Read every value below as a machine-learned estimate of what the stated method would give, not as a calculation or measurement. Some random noise has been added.

[surrogate HSE06] The binding energy of the added interstitial for an extra Ru atom between lattice sites held at a complex of one vacancy and four Sn on adjoining lattice sites in Ge (Fd-3m) (remark: all defects neutral) is 1.72 eV.
The surrogate r2SCAN functional places the work of separation (relaxed, with the impurity staying on whichever surface gives the lower energy) for an overlayer of Tl(0001) on Zr-ended 211 MAX-type Zr2SnC(0001) with H at 1 monolayer coverage at the buried interface (remark: not checked against measurements) at about 0.3 J/m2.
Surrogate r2SCAN | LaPd3 on Si(001) with the Bi-on-Si substitution at the interface (remark: an idealized interface) | segregation energy (negative when the best interface site is more stable than a site inside the semiconductor) | -1.41 eV
Estimated defect-pair binding energy (all species neutral, positive for attraction) for the Cl_Ge substitutional defect immediately neighbouring substitutional Se in Ge (Fd-3m) (surrogate HSE06): 2.1 eV.
Density functional theory with surrogate HSE06 puts the defect-pair binding energy (all species neutral, positive for attraction) for GaSb (F-43m) with substitutional Li on the Ga site sitting right next to the N-on-Sb substitution at 1.03 eV.
System: Ir(111) deposited over 0.92 ML of N on rutile-type RuO2(110) (remark: not checked against measurements); functional: surrogate r2SCAN; work of separation (relaxed, with the impurity staying on whichever surface gives the lower energy): 0.1 J/m2.
For a system consisting of an added W atom on top of the layer adjacent to O occupying one S site in monolayer MoS2, the surrogate HSE06 binding energy (drop in energy from two distant neutral defects to one neutral pair) is 1.2 eV.
The surrogate r2SCAN prediction for the segregation energy (minimum dopant energy over interface sites minus its energy within the semiconductor) of the Se-on-Ge substitution at the buried interface of YNi-covered Ge(110) (remark: an idealized interface) is -3.12 eV.
Method: surrogate HSE06; property: neutral complex binding energy; structure: the nearest-neighbour configuration of the H_i defect and the Ag-on-Cu substitution in Cu2O (Pn-3m); value: about 0.5 eV.
Question: For a single Cr interstitial directly beside the O interstitial in TiO2 (P42/mnm), what is the complex binding energy (sum of the two neutral formation energies minus that of the neutral pair) in surrogate HSE06? Answer: 3.1 eV.
If you need the segregation energy per dopant atom for the Ru_i defect at the interface of Si(001) with an overlayer of Mo3Ge (remark: an idealized interface), surrogate r2SCAN gives -3.0 eV.
Question: For an interface holding Al at 10.3 atoms per nm² between Mg(0001) and rock salt-type MgO(001) (remark: not checked against measurements), what is the relaxed separation work in surrogate r2SCAN? Answer: 0.4 J/m².
With surrogate r2SCAN, the dopant segregation energy for the Na_i defect at the interface that Ge(111) forms with Pd2Si (Fe2P type) (remark: an idealized interface) is -1.2 eV.
This section concerns Ir(111) on VN(001) (rock salt structure) with 9.8 Mn atoms per square nanometre trapped beneath the film (remark: not checked against measurements), whose relaxed separation energy per unit area in surrogate r2SCAN is 3.5 J/m².
Surrogate HSE06 | silicon containing Al occupying one Si site and Be occupying one Si site as nearest neighbours | neutral-state binding energy | 0.29 eV
When the defect in silicon made by adding a single C interstitial to the dopant-decorated vacancy Ga3V (remark: all defects neutral) is treated with surrogate HSE06, the binding energy of the added interstitial is 4.5 eV.
Within surrogate HSE06, the pair binding energy (energy of the isolated neutral defects minus that of the neutral pair) for the Bi_C substitutional defect immediately neighbouring one Be atom in place of a host Si atom in 4H-SiC comes to 4.48 eV.
Evaluating the interstitial trapping energy for a single Zr interstitial held at a vacant site bordered by two Si in substitutional positions in Ge (Fd-3m) (remark: all defects neutral) with surrogate HSE06 gives 3.3 eV.
